TiCu deposited on 3C-SiC(001) | ML-r2SCAN meta-GGA | interface energy per unit area 1.03 J/m2